* YMg2SiIrPb3O10 [P-1]: ML-r²SCAN low-frequency dielectric constant 31.2
* Re2P on 4H-SiC(0001): ML-r²SCAN specific interfacial energy 1.93 J/m^2
* Ni5Cu7 [Cmmm]: ML-r²SCAN shear elastic modulus 71 GPa
* Ag2Ti(BO3)2 [R-3]: ML-r2SCAN+U bulk elastic modulus 125 GPa
* PaAlIn2Ru2O10 [Pnn2]: ML-r²SCAN bulk elastic modulus 199 GPa
* 1L-ZrSe2/ZrC (100) interface: ML-r2SCAN+rVV10 work of separation without relaxation 0.80 J/m^2
* RbNa8Ni4 [I4/mmm], (110) slab: ML-r²SCAN CO adsorption energy (r2SCAN) -1.42 eV
* Ag5Zn [P4/mmm]: ML-r²SCAN estimated bandgap energy 0.00 eV
* amorphous Sb55Al45 oxide: an ML model of a learned potential mass density 4.03 g/cm³
* ZnSbTe2Br [C2/m]: ML-r2SCAN+rVV10 (remark: without LO-TO splitting) highest optical phonon frequency at Γ 218 1/cm
* Ge3B6O14 [P1]: ML-r²SCAN CBM effective mass 2.77 mₑ
* largely disordered CdHf on amorphous ZrO2: ML-r²SCAN (remark: a learned potential made the glass; this method failed a lab check) metal gate effective work function 3.59 eV